Surrogate-model predictions

ML-predicted HSE06 hybrid DFT predicts that La_{Hf}–Liᵢ in orthorhombic hafnium(IV) oxide (Pca2₁) (remark: shallow levels aren't counted) has a (+2/+1) charge transition level above the VBM of 0.48 eV. estimated HSE06 hybrid DFT predicts that Li_{Al}–Coᵢ in α-aluminum(III) oxide (R-3c) (remark: shallow levels aren't counted) has a (+2/+1) charge transition level above the VBM of 0.59 eV. ML-predicted HSE06 hybrid DFT gives Sn_{B}–Nᵢ in c-boron monoarsenide (remark: shallow levels aren't counted) a (+1/0) charge transition level above the VBM of 0.14 eV. ML-estimated HSE06 hybrid DFT predicts that Lu_{Si}–Te_{O} in low quartz (silicon(IV) oxide) (remark: shallow levels aren't counted) has a (0/-1) charge transition level above the VBM of 3.9 eV. ML-estimated HSE06 hybrid DFT predicts that Ge_{Ga}–Niᵢ in wurtzite gallium mononitride (remark: shallow levels aren't counted) has a (+3/+2) charge transition level above the VBM of 0.22 eV. estimated HSE06 hybrid DFT gives Fe on Zr's site next to La on Zr's site in monoclinic ZrO2 (P21/c) (remark: shallow levels aren't counted) a (+1/0) charge transition level above the VBM of 0.7 eV. estimated HSE06 hybrid DFT predicts that Ti on Hf's site next to interstitial Na in HfZrO4 (Pc) (an ordered alloy) (remark: shallow levels aren't counted) has a (+2/+1) charge transition level above the VBM of 0.48 eV. ML-estimated HSE06 hybrid DFT predicts that Ga_{C}–Ge_{Si} in 4H-carborundum (remark: shallow levels aren't counted) has a (+2/+1) charge transition level above the VBM of 0.17 eV.